{"compound": "Immm Na2PtO2(011)/Fd-3m Si(110) interface", "method": "ML-r²SCAN+rVV10 with HSE06 band edges", "Ev(Na2PtO2) - Ev(Si) [eV]": -0.5}
{"compound": "La21Si20.2O33N25.9 glass", "method": "ML-r²SCAN+rVV10", "remark": "a learned potential made the glass", "Young's modulus [GPa]": 97}